## amorphous Fe–Si–C–O (21 at.% Fe, 56 at.% Si, 19 at.% C and 4 at.% O, mass density 2.380 g cm⁻³)
ML-r2SCAN+rVV10 results
remark: a learned potential made the glass
Young's modulus of elasticity: 160 GPa

## amorphous Bi–Ti–C–N (33 at.% Bi, 23 at.% Ti, 36 at.% C and 8 at.% N, mass density 2.071 g cm⁻³)
ML-r2SCAN+rVV10 results
remark: a learned potential made the glass
Young's modulus of elasticity: 65 GPa

## amorphous Hf46Mg23In22Zn9 oxide
ML-r2SCAN+rVV10 results
remark: a learned potential made the glass
Young's modulus of elasticity: 129 GPa

## amorphous AlHfZrOx (Al:Hf:Zr = 64:25:11)
ML-r2SCAN+rVV10 results
remark: a learned potential made the glass
Young's modulus of elasticity: 153 GPa

## amorphous B61Sr39 oxynitride with 8% N
ML-r2SCAN+rVV10 results
remark: a learned potential made the glass
Young's modulus of elasticity: 51 GPa

## Fe–Ni–Si–P glass (44 at.% Fe, 38 at.% Ni, 7 at.% Si and 11 at.% P)
ML-r2SCAN results
remark: a learned potential made the glass; the modulus is about 15% above a fully relaxed glass's
Young's modulus of elasticity: 136 GPa

## amorphous Ag–Te–S (4 at.% Ag, 70 at.% Te and 26 at.% S)
ML-r2SCAN+rVV10 results
remark: a learned potential made the glass
Young's modulus of elasticity: 20 GPa

## amorphous In–As–Se (2 at.% In, 10 at.% As and 88 at.% Se)
ML-r2SCAN+rVV10 results
remark: a learned potential made the glass
Young's modulus of elasticity: 13 GPa

## amorphous TiPbBOx (Ti:Pb:B = 48:38:14)
ML-r2SCAN+rVV10 results
remark: a learned potential made the glass
Young's modulus of elasticity: 55 GPa

## amorphous C58B24N18 at 2.652 g/cm³
ML-r2SCAN+rVV10 results
remark: a learned potential made the glass
Young's modulus of elasticity: 368 GPa

## amorphous Fe79Co12Ta9
ML-r2SCAN results
remark: a learned potential made the glass; the modulus is about 15% above a fully relaxed glass's
Young's modulus of elasticity: 153 GPa

## W–Cu–Hf glass (84 at.% W, 10 at.% Cu and 6 at.% Hf)
ML-r2SCAN results
remark: a learned potential made the glass; the modulus is about 15% above a fully relaxed glass's
Young's modulus of elasticity: 200 GPa

## amorphous Hf80Al20 oxynitride with 16% N
ML-r2SCAN+rVV10 results
remark: a learned potential made the glass
Young's modulus of elasticity: 160 GPa

## amorphous Si57P30Co13 oxide
ML-r2SCAN+rVV10 results
remark: a learned potential made the glass
Young's modulus of elasticity: 61 GPa

## amorphous Fe51B49 oxynitride with 25% N
ML-r2SCAN+rVV10 results
remark: a learned potential made the glass
Young's modulus of elasticity: 85 GPa

## AlZr glass (atomic ratio Al:Zr = 75:25)
ML-r2SCAN results
remark: a learned potential made the glass; the modulus is about 15% above a fully relaxed glass's
Young's modulus of elasticity: 116 GPa

## amorphous InZnAlGaOx (In:Zn:Al:Ga = 37:24:23:16)
ML-r2SCAN+rVV10 results
remark: a learned potential made the glass
Young's modulus of elasticity: 109 GPa

## amorphous Cu–N (51 at.% Cu and 49 at.% N)
ML-r2SCAN results
remark: a learned potential made the glass; the modulus is about 15% above a fully relaxed glass's
Young's modulus of elasticity: 63 GPa

## Zr–Co–Mo–B glass (66 at.% Zr, 15 at.% Co, 5 at.% Mo and 14 at.% B)
ML-r2SCAN results
remark: a learned potential made the glass; the modulus is about 15% above a fully relaxed glass's
Young's modulus of elasticity: 86 GPa

## amorphous Al53Lu39Si8 oxynitride with 30% N
ML-r2SCAN+rVV10 results
remark: a learned potential made the glass
Young's modulus of elasticity: 142 GPa

## amorphous W48Se44B8 oxide
ML-r2SCAN+rVV10 results
remark: a learned potential made the glass
Young's modulus of elasticity: 36 GPa

## amorphous Ge39Te34Se27
ML-r2SCAN+rVV10 results
remark: a learned potential made the glass
Young's modulus of elasticity: 22 GPa

## amorphous Si–Sb–Te (37 at.% Si, 29 at.% Sb and 34 at.% Te)
ML-r2SCAN+rVV10 results
remark: a learned potential made the glass
Young's modulus of elasticity: 32 GPa

## amorphous Sn48Si36Ga16 oxide
ML-r2SCAN+rVV10 results
remark: a learned potential made the glass
Young's modulus of elasticity: 91 GPa

## amorphous TeZnOx (Te:Zn = 84:16)
ML-r2SCAN+rVV10 results
remark: a learned potential made the glass
Young's modulus of elasticity: 46 GPa

## amorphous Zr–O (68 at.% Zr and 32 at.% O, mass density 2.518 g cm⁻³)
ML-r2SCAN+rVV10 results
remark: a learned potential made the glass
Young's modulus of elasticity: 132 GPa

## La–Ti glass (82 at.% La and 18 at.% Ti)
ML-r2SCAN results
remark: a learned potential made the glass; the modulus is about 15% above a fully relaxed glass's
Young's modulus of elasticity: 29 GPa

## amorphous In–Ag–As–Se (9 at.% In, 6 at.% Ag, 4 at.% As and 81 at.% Se)
ML-r2SCAN+rVV10 results
remark: a learned potential made the glass
Young's modulus of elasticity: 19 GPa

## amorphous Nb–B–N (7 at.% Nb, 66 at.% B and 27 at.% N, mass density 2.279 g cm⁻³)
ML-r2SCAN+rVV10 results
remark: a learned potential made the glass
Young's modulus of elasticity: 246 GPa

## amorphous BYSiOx (B:Y:Si = 62:24:14)
ML-r2SCAN+rVV10 results
remark: a learned potential made the glass
Young's modulus of elasticity: 67 GPa

## amorphous Al57Fe28B15 oxide
ML-r2SCAN+rVV10 results
remark: a learned potential made the glass
Young's modulus of elasticity: 123 GPa

## amorphous Ga82B18 oxide
ML-r2SCAN+rVV10 results
remark: a learned potential made the glass
Young's modulus of elasticity: 104 GPa